ML estimates for real and hypothetical materials.

## triclinic Mg₈Hg₃PdS₁₂ in P1
ML-r2SCAN and HSE06 results
static dielectric constant: 9.1

## Mg2Sn3Ir2Se11 in P212121
ML-r2SCAN+rVV10 results
hole mass: 1.66 m_e

## ML BiOBr in contact with Tl(0001)
ML-r2SCAN+rVV10 results
unrelaxed work of separation: 0.34 J/m²

## orthorhombic K₂AgAu in Amm2
ML-DFT (r2SCAN) results
plasma frequency: 2.86 eV